ML estimates for known or invented materials

Calculations on tetragonal Tl₄CrS₄ (space group P4₂/nmc) with ML-HSE06 yield an estimated band gap of 1.00 eV. With ML-HSE06, we obtain for monoclinic Eu₄YRu₃O₁₂ (space group Cm) an estimated band gap of 0.23 eV. With ML-HSE06, we obtain for triclinic Sr₃Ca₂TaGe₂O₁₃ (space group P1) an estimated band gap of 2.17 eV. Calculations on hexagonal Cd₄BeSe₅ (space group P6̄2m) with ML-G0W0 with spin-orbit coupling yield an estimated band gap of 1.94 eV. Calculations on orthorhombic Nd₂NBr₂F (space group Ibam) with ML-HSE06 (remark: 4f levels left out) yield an estimated band gap of 3.96 eV. Calculations on trigonal LaZrNbO₆ (space group P3̄1c) with ML-HSE06 yield an estimated band gap of 5.37 eV. With ML-HSE06, we obtain for CdHPO3 (space group R-3) an estimated band gap of 5.38 eV. Calculations on monoclinic AgTcCl₃ (space group C2/c) with ML-HSE06 yield an estimated band gap of 2.46 eV. With ML-HSE06, we obtain for triclinic Cs₅Nb₃OF₁₈ (space group P1̄) an estimated band gap of 6.39 eV. Calculations on CdGaF5 (space group I222) with ML-HSE06 yield an estimated band gap of 6.11 eV. Calculations on tetragonal HfSnGeO₆ (space group P4₂nm) with ML-HSE06 yield an estimated band gap of 4.19 eV. Calculations on tetragonal Pa₂Ru₅GeB₂ (space group P4/mbm) with ML-HSE06 yield an estimated band gap of 0.00 eV. With ML-HSE06, we obtain for triclinic ScReRu₂Si₄ (space group P1̄) an estimated band gap of 0.13 eV. Calculations on tetragonal Cs₂RuBr₂Cl₄ (space group I4/mmm) with ML-HSE06 yield an estimated band gap of 1.66 eV. With ML-HSE06, we obtain for monoclinic Cs₂SnTe₂S (space group C2/m) an estimated band gap of 2.32 eV. Calculations on AuBi2SbTe2O10 (space group P-1) with ML-HSE06 yield an estimated band gap of 2.95 eV. With ML-HSE06, we obtain for Fr3KCdCuSn2 (space group Pm) an estimated band gap of 0.49 eV. Calculations on monoclinic Ba₂Y₂Zn₈O₁₃ (space group Cm) with ML-HSE06 yield an estimated band gap of 3.44 eV. Calculations on monoclinic Si₁₁N₁₃ (space group Cm) with ML-HSE06 yield an estimated band gap of 1.71 eV. With ML-HSE06, we obtain for monoclinic Y₄CuBi (space group P2₁/m) an estimated band gap of 0.00 eV. Calculations on SbTeSe4 (space group P-1) with ML-HSE06+D3 yield an estimated band gap of 0.72 eV. With ML-HSE06, we obtain for monoclinic AgZn₂GaSe₂S₂ (space group Cm) an estimated band gap of 1.26 eV. Calculations on orthorhombic ordered AuBr₀.₇₅Cl₀.₂₅ (space group Cmm2) with ML-HSE06 yield an estimated band gap of 2.57 eV. With ML-HSE06, we obtain for orthorhombic SrMnNb₂C₄ (space group Cmcm) an estimated band gap of 0.00 eV. Calculations on triclinic TiSb₂V₃(PO₄)₆ (space group P1) with ML-HSE06 yield an estimated band gap of 1.83 eV. Calculations on AlC2SeBr7NCl (space group P21/c) with ML-HSE06 yield an estimated band gap of 2.89 eV. With ML-HSE06, we obtain for triclinic In₂MoO₄(TaO₃)₂ (space group P1̄) an estimated band gap of 1.63 eV. Calculations on monoclinic GeSeO₃ (space group C2/m) with ML-HSE06 yield an estimated band gap of 3.75 eV. With ML-DD-r2SCANH with spin-orbit coupling, we obtain for cubic SnNb₂O₇ (space group Pa3̄) an estimated band gap of 6.84 eV. With ML-HSE06, we obtain for Be11Si7O22N2 (space group P1) an estimated band gap of 7.14 eV. With ML-QSGW, we obtain for orthorhombic Zn(NH₃)CS₃ (space group Pna2₁) an estimated band gap of 5.68 eV. Calculations on triclinic Al₄Sn₂IrO₈F₈ (space group P1̄) with ML-HSE06 yield an estimated band gap of 2.03 eV.